orthorhombic Rh$_{3}$CrAl$_{2}$ (Cmmm, #65); ML-r2SCAN; interband ε2 (1.5 eV) 29.7
orthorhombic YIrGe (Pnma, #62); ML-r2SCAN; interband ε2 (1.5 eV) 17.8
Y13Si4Ni4Ge6 (Cm); ML-r2SCAN; interband ε2 (1.5 eV) 21.5
orthorhombic TiVBi (Pmmn, #59); ML-r2SCAN; interband ε2 (1.5 eV) 23.1
tetragonal Ni$_{2}$ReZn (P4/mmm, #123); ML-r2SCAN; interband ε2 (1.5 eV) 30.1
hexagonal MgZnGa (P-6m2, #187); ML-r2SCAN; interband ε2 (1.5 eV) 20.0
tetragonal NbZn$_{2}$In (P4/mmm, #123); ML-r2SCAN; interband ε2 (1.5 eV) 12.6
orthorhombic Mn$_{4}$AgAuN$_{2}$ (Amm2, #38); ML-r2SCAN; interband ε2 (1.5 eV) 22.4